Estimated by a model fitted to DFT

Task: estimate the ML-predicted r2SCAN+rVV10 result for Ce (001) deposited on Al-ended Ti3AlC2 (0001) (312 MAX structure) (remark: this method has passed no lab check, and failed one on pairs that react).
Answer: W_sep 2.6 J/m2

Q: What does ML-predicted r2SCAN+rVV10 give for cubic BaNbO3 (111) on tetragonal MnF2 (101) (remark: this method failed a lab check: work of separation)?
A: The W_sep is 2 J/m2.